ML-r2SCAN+rVV10 with HSE06 band edges predicts that a Mn-for-Zn substitution in ordered Mg₀.₄Cd₀.₂Zn₀.₄Te (I4̄m2) (in the growth that favours it most) (remark: further charges may be stable) has a defect formation energy at the valence band maximum (q = -1) of 2.74 eV.
ML-r2SCAN with HSE06 band edges predicts that interstitial Zn in ZnGaS₂ (P4̄m2) (in the growth that favours it most) (remark: further charges may be stable) has a defect formation energy at the valence band maximum (q = -1) of 5.26 eV.
ML-r2SCAN+rVV10 with HSE06 band edges predicts that an Al-for-Ge substitution in germanium diselenide (P3̄m1) (in the growth that favours it most) (remark: further charges may be stable) has a defect formation energy at the valence band maximum (q = -1) of 0.93 eV.
ML-r2SCAN with HSE06 band edges gives a Co-for-Si substitution in Tb₃CuSiSe₇ (P6₃) (in the growth that favours it most) (remark: further charges may be stable) a defect formation energy at the valence band maximum (q = -1) of 1.85 eV.
ML-r2SCAN+rVV10 with HSE06 band edges predicts that a Ti-for-Si substitution in Cu₂CdSiTe₄ (I4̄2m) (in the growth that favours it most) (remark: further charges may be stable) has a defect formation energy at the valence band maximum (q = -1) of 2.00 eV.
ML-r2SCAN with HSE06 band edges predicts that Al on Ge's site in Ag2CdGeSe3S (Cm) (in the growth that favours it most) (remark: further charges may be stable) has a defect formation energy at the valence band maximum (q = -1) of 1.03 eV.
ML-r2SCAN with HSE06 band edges predicts that Be on Hg's site in AgCuHgSiS4 (I-4) (in the growth that favours it most) (remark: further charges may be stable) has a defect formation energy at the valence band maximum (q = -1) of 2.49 eV.
ML-r2SCAN with HSE06 band edges predicts that an O-for-P substitution in MgCuP (Pnma) (in the growth that favours it most) (remark: further charges may be stable) has a defect formation energy at the valence band maximum (q = -1) of 3.71 eV.
ML-r2SCAN with HSE06 band edges predicts that a Si-for-Hg substitution in Ag₂HgBe₃Ga₂S₈ (P1) (in the growth that favours it most) (remark: further charges may be stable) has a defect formation energy at the valence band maximum (q = -1) of 4.79 eV.
ML-r2SCAN with HSE06 band edges predicts that antisite Li on the Ca sublattice in Li₂CaO₂ (P4₂/mbc) (in the growth that favours it most) (remark: further charges may be stable) has a defect formation energy at the valence band maximum (q = -1) of 2.75 eV.
ML-r2SCAN+rVV10 with HSE06 band edges gives an Y-for-Sr substitution in strontium oxide (Pca2₁) (in the growth that favours it most) (remark: further charges may be stable) a defect formation energy at the valence band maximum (q = -1) of 5.84 eV.
ML-r2SCAN with HSE06 band edges gives Zn on Bi's site in Bi6ZnO7(PO4)2 (C2) (in the growth that favours it most) (remark: further charges may be stable) a defect formation energy at the valence band maximum (q = -1) of 3.08 eV.
ML-r2SCAN with HSE06 band edges predicts that a Se-for-Be substitution in ZnBe₃Te₄ (P4̄3m) (in the growth that favours it most) (remark: further charges may be stable) has a defect formation energy at the valence band maximum (q = -1) of 4.10 eV.
ML-r2SCAN with HSE06 band edges gives antisite F on the C sublattice in C₂₂H₃₂CuF₂N₄O₆ (P1̄) (in the growth that favours it most) (remark: further charges may be stable) a defect formation energy at the valence band maximum (q = -1) of 4.90 eV.
ML-r2SCAN+rVV10 with HSE06 band edges gives an Al-for-Mg substitution in MgGeSb₂ (I4̄2d) (in the growth that favours it most) (remark: further charges may be stable) a defect formation energy at the valence band maximum (q = -1) of 2.20 eV.
ML-r2SCAN with HSE06 band edges gives Mg on Cr's site in MgInCrS4 (Imma) (in the growth that favours it most) (remark: further charges may be stable) a defect formation energy at the valence band maximum (q = -1) of 2.06 eV.
ML-r2SCAN+rVV10 with HSE06 band edges predicts that an O-for-Te substitution in USiTe₃ (R3̄) (in the growth that favours it most) (remark: further charges may be stable) has a defect formation energy at the valence band maximum (q = -1) of 3.39 eV.
ML-r2SCAN with HSE06 band edges predicts that a vacancy on the Li sublattice in Li₂BeSnS₄ (I4̄) (in the growth that favours it most) (remark: further charges may be stable) has a defect formation energy at the valence band maximum (q = -1) of 2.38 eV.
ML-r2SCAN with HSE06 band edges gives B on N's site in BN (F-43m) (in the growth that favours it most) (remark: further charges may be stable) a defect formation energy at the valence band maximum (q = -1) of 8.20 eV.
ML-r2SCAN+rVV10 with HSE06 band edges predicts that a vacancy on the P sublattice in MgSnAsP (Pc) (in the growth that favours it most) (remark: further charges may be stable) has a defect formation energy at the valence band maximum (q = -1) of 2.73 eV.
ML-r2SCAN+rVV10 with HSE06 band edges gives a Li-for-Sr substitution in strontium telluride (Fm3̄m) (in the growth that favours it most) (remark: further charges may be stable) a defect formation energy at the valence band maximum (q = -1) of 1.60 eV.
ML-r2SCAN with HSE06 band edges gives a vacancy on the Sr sublattice in SrCa₅O₆ (C2/m) (in the growth that favours it most) (remark: further charges may be stable) a defect formation energy at the valence band maximum (q = -1) of 4.23 eV.
ML-r2SCAN with HSE06 band edges predicts that an Al-for-Ge substitution in BaCu₆Ge₂S₈ (Pbcm) (in the growth that favours it most) (remark: further charges may be stable) has a defect formation energy at the valence band maximum (q = -1) of 0.91 eV.
ML-r2SCAN+rVV10 with HSE06 band edges gives a F-for-Se substitution in Ge₄Se₉ (Pca2₁) (in the growth that favours it most) (remark: further charges may be stable) a defect formation energy at the valence band maximum (q = -1) of 2.48 eV.